ML-r2SCAN meta-GGA predicts that monoclinic Mg2O7TaTe in No. 4 (temperature: 300 K) has a lattice thermal conductivity κ_pure of isotopically pure material of 3.4 W/mK.

ML-r2SCAN meta-GGA gives Rb3Na21Mg4Cl32 in P-42m (temperature: 300) a direction-averaged phonon thermal conductivity of the isotopically pure crystal at 300 K from the Boltzmann transport equation with r2SCAN of 0.81 W/mK.

ML-r2SCAN+rVV10 gives BaMgBiF in P4/nmm (at 300 K) a lattice thermal conductivity κ_pure of isotopically pure material of 3.8 W/mK.

ML-r2SCAN meta-GGA gives monoclinic NiOSrTe in No. 12 (temperature: 300 K) a lattice thermal conductivity κ_pure of isotopically pure material of 3.23 W/mK.

ML-r2SCAN meta-GGA gives monoclinic Fe2MgO4 in No. 15 (temperature: 300) a direction-averaged phonon thermal conductivity of the isotopically pure crystal at 300 K from the Boltzmann transport equation with r2SCAN of 13.8 W/mK.

ML-r2SCAN meta-GGA predicts that monoclinic Cl4LiSc in No. 14 (temperature: 300) has a direction-averaged phonon thermal conductivity of the isotopically pure crystal at 300 K from the Boltzmann transport equation with r2SCAN of 0.99 W/mK.

ML-r2SCAN+U+rVV10 predicts that triclinic Cl9Cr3Fr2Tl in No. 2 (temperature: 300 K) has a lattice thermal conductivity κ_pure of isotopically pure material of 0.44 W/mK.

ML-r2SCAN+rVV10 gives Be2GaGeSiN5 in C2 (at 300 K) a lattice thermal conductivity κ_pure of isotopically pure material of 81 W/mK.